Predictions of a model fitted to DFT for materials that may not exist (not calculations)

When Ca6AuZn intermetallic (I4/mmm) is calculated with ML-r²SCAN, the bulk modulus is 25.8 GPa.
When Ti3VRh12 intermetallic (P4/mmm) is calculated with ML-r²SCAN, the plasma frequency is 5.22 eV.